Estimates, from a fitted model

# ML-estimated melting point [K]; ML-estimated Vickers hardness H_V [GPa]; ML-estimated Debye characteristic temperature [kelvins]
SbF₅: 374 1.5 234
NbNiSn intermetallic: 1543 5.5 322
Hf2O(TaO4)2: 2340 9 445
indium hydride InH₃: 346 1.8 230
Cs2Ag2Fe3Cl13: 671 1.1 153
Sc26Ru8In9: 1433 5.3 309
Rb₃LaCCl₉: 732 0.68 168
CsSrAg₆Pd₃F₂₁: 765 2.1 196